Machine-learning estimates for real and hypothetical materials.

Calculations on monoclinic MgAlGeSN2 in C2/m, monoclinic with ML-DFT-HSE06 yield a high-frequency dielectric constant ε∞ of 5.0.

With ML-DFT-r2SCAN, we obtain for cubic Zn7CuGe2C6 in F-43m, cubic an intrinsic resistivity at 300 K of 28 micro-ohm cm.